Predictions of a model fitted to DFT for materials that may not exist (not simulated directly):

| crystal | theory | work per unit area to rigidly separate the interface [J/m2] |
|---|---|---|
| monolayer PtSe2/Tl(0001) | ML-r2SCAN+rVV10 | 0.6 |
| monolayer GaS/Cu(100) | ML-r2SCAN+rVV10 | 0.7 |